# ML estimates for known or invented materials (not simulated directly)

We ran ML-r2SCAN on an amorphous SiO₂/HfO₂ stack with an oxide layer whose cations are 50% samarium and 50% strontium (remark: a learned potential made the glass; this method failed a lab check; the HfO2 is largely crystalline) and found that its ΔVt is -0.892 V. We ran ML-r2SCAN on an amorphous SiO₂/HfO₂ stack with an oxide layer whose cations are 50% bismuth and 50% strontium (remark: a learned potential made the glass; this method failed a lab check; the HfO2 is largely crystalline) and found that its ΔVt is -1.039 V. We ran ML-r2SCAN on an amorphous SiO₂/HfO₂ stack with an oxide layer whose cations are 50% cesium and 50% scandium (remark: a learned potential made the glass; this method failed a lab check; the HfO2 is largely crystalline) and found that its ΔVt is -1.089 V. When an amorphous SiO₂/HfO₂ stack with an oxide layer whose cations are 75% dysprosium and 25% samarium is calculated with ML-r2SCAN (remark: a learned potential made the glass; this method failed a lab check; the HfO2 is largely crystalline), the ΔVt is -0.415 V. When an amorphous SiO₂/HfO₂ stack with an oxide layer whose cations are 75% lead and 25% tantalum is calculated with ML-r2SCAN (remark: a learned potential made the glass; this method failed a lab check; the HfO2 is largely crystalline), the ΔVt is -0.729 V. We ran ML-r2SCAN on an amorphous SiO₂/HfO₂ stack with an oxide layer whose cations are 75% tin and 25% calcium (remark: a learned potential made the glass; this method failed a lab check; the HfO2 is largely crystalline) and found that its ΔVt is -0.253 V. We ran ML-r2SCAN on an amorphous SiO₂/HfO₂ stack with an oxide layer whose cations are 50% scandium and 50% molybdenum (remark: a learned potential made the glass; this method failed a lab check; the HfO2 is largely crystalline) and found that its ΔVt is -0.165 V. We ran ML-r2SCAN on a-SiO₂/a-HfO₂ (oxide layer: 50% Ta + 50% W, 3.6×10¹⁴ cations/cm²) (remark: a learned potential made the glass; this method failed a lab check; the HfO2 is largely crystalline) and found that its ΔVt is -0.231 V. When amorphous SiO2/HfO2 with an oxide layer of 50% Ba and 50% Nd is calculated with ML-r2SCAN (remark: a learned potential made the glass; this method failed a lab check; the HfO2 is largely crystalline), the ΔVt is -1.039 V. When an amorphous SiO₂/HfO₂ stack with an oxide layer whose cations are 50% indium and 50% tantalum is calculated with ML-r2SCAN (remark: a learned potential made the glass; this method failed a lab check; the HfO2 is largely crystalline), the ΔVt is -0.124 V. We ran ML-r2SCAN on a-SiO₂/a-HfO₂ (oxide layer: 50% Ac + 50% Tl, 3.6×10¹⁴ cations/cm²) (remark: a learned potential made the glass; this method failed a lab check; the HfO2 is largely crystalline) and found that its ΔVt is -0.909 V. When TbO_x-inserted amorphous SiO₂/HfO₂ at a cation dose of 10.9×10¹⁴ cm⁻² is calculated with ML-r2SCAN (remark: a learned potential made the glass; this method failed a lab check; the HfO2 is largely crystalline), the ΔVt is -0.410 V.